Machine-learning estimates, not calculations

Ti5Si3 (0001) (P63/mcm)/RbSmO2 (0001) (R-3m) interface
functional: estimated r²SCAN+rVV10
remark: this method failed a lab check: work of separation
interfacial work of separation: 0.8 J/m²

P6222 TaGe2(0001) on P4/mmm FePt(001)
functional: estimated r²SCAN+rVV10
interfacial work of separation: 4.5 J/m²